ML-r2SCAN gives Zr2RhSi (space group Amm2) a C11 of 209 GPa.
ML-r2SCAN predicts that ZnNiRhSn (space group F-43m) has a C11 of 164 GPa.
ML-r2SCAN gives ScAuGa (space group P63mc) a C11 of 211 GPa.
ML-r2SCAN predicts that TiRuSi (space group P-62m, #189) has a C11 of 373 GPa.
ML-r2SCAN predicts that Sc2CrCoSb2 (space group Immm) has a C11 of 164 GPa.
ML-r2SCAN predicts that Ba2ZrIrO6 (space group Fm-3m) has a C11 of 327 GPa.
ML-r2SCAN predicts that CsRb3Li2Al2Cl12 (space group P1, #1) has a C11 of 31 GPa.
ML-r2SCAN gives Y2NiHgN (space group P4/mmm, #123) a C11 of 191 GPa.